Read every value below as a machine-learned estimate of what the stated method would give, not as a calculation or measurement. Some random noise has been added.

System: the nearest-neighbour pair of B substituting for W and an added Al atom on top of the layer in ML WS2; functional: ML-estimated HSE06; neutral-pair binding energy: 4.0 eV.
Within the ML-estimated HSE06 approximation, the binding energy of the complex (neutral defects, positive = bound) for a fluorine dopant on an oxygen site adjacent to a sodium dopant on a copper site in cuprite Cu2O takes the value about 0.8 eV.
In this work, the binding energy (positive if they attract) (between neutral defects) for a defect pair of a Sb atom occupying a Sn lattice site and a W atom occupying a Sn lattice site (Sb_Sn–W_Sn) in cassiterite (stannic oxide) at the ML-estimated HSE06 level is 1.2 eV.
This section concerns the Sc–S complex (Sc_Sn–Sᵢ) in cassiterite (O₂Sn), whose pair binding energy (energy released on pairing) for neutral defects in ML-estimated HSE06 is 1.5 eV.
The binding energy (positive if they attract) (between neutral defects) obtained with ML-estimated HSE06 for a S substitutional on O complexed with a Bi substitutional on In in bixbyite diindium trioxide (Ia-3) is -0.14 eV.
Entry for Sr-site C next to a vanadium interstitial defect in antiferrodistortive SrTiO3: ML-estimated HSE06 Eb for neutral defects (positive means attraction) = 4.5 eV.
In the ML-estimated HSE06 description of a vacancy of Al next to Ga on Al's site in zinc-blende AlAs (F-43m), the binding energy (positive if they attract) (between neutral defects) is about 0.28 eV.
For the (Ba_B + F_N) complex in c-BN, we find the ML-estimated HSE06 binding energy (positive if they attract) (between neutral defects) to be 5.8 eV.
The ML-estimated HSE06 number for the Eb for neutral defects (positive means attraction) of Mg_C–Co_i in cubic diamond (carbon) is 8.3 eV.
